Formula  Method  Unrelaxed work of separation W_sep [J/m²]
monolayer PdSe2 on Sc(0001)  ML-r2SCAN+rVV10  6.06
ML SnS₂ on an In (001) electrode  ML-r2SCAN+rVV10  0.86
ML ZrS₃ on a Pb (100) electrode  ML-r2SCAN+rVV10  0.36
ML PdS₂ on a Ni (100) electrode  ML-r2SCAN+rVV10  2.70